- Pd2Zr3NaN [Fd-3m, #227]: ML-r2SCAN ΔE_f -0.84 eV per atom
- C34H22S4 [Cm]: ML-r2SCAN+rVV10 hole effective mass m_p* 5.0 m_e
- Cr3NbHf4N9 [Pmc2_1, #26], neutral nitrogen-site vacancy (V_N), N-rich conditions: ML-r2SCAN formation energy E_f 1.91 eV
- Bi solute in hcp Co at 750 K: ML-r2SCAN Gibbs free energy of grain boundary segregation -0.95 eV
- Sn2NaRbP3F15 [P-1, #2]: ML-HSE06 estimated energy band gap 5.17 eV
- ZnAu4Co4Mn5 [Cmmm, #65]: ML-r2SCAN K_0 138 GPa
- LiAlSe2O8 [C2/m, #12]: ML-r2SCAN electronic dielectric constant 2.88
- andalusite-structured Al2SiO5(001)–CuAu(101) interface: ML-r2SCAN+rVV10 (remark: this method failed a lab check) ideal work of separation 0.78 J/m2
- CaNaAt3 [R3c, #161], vanadium dopant on a calcium site: ML-r2SCAN with HSE06 band edges (remark: further charges may be stable) (0/-) CTL above the VBM 3.33 eV
- cubic MgAl2O4(111) deposited on rhombohedral MoS2(0001): ML-r2SCAN+rVV10 (remark: this method failed a lab check) ideal work of separation 0.80 J/m2
- Mn4YS8 [R-3m, #166]: ML-r2SCAN ΔE_f -1.11 eV per atom
- Ir6Ga2ZnNbTa2 [P4/mmm, #123]: ML-r2SCAN K_0 267 GPa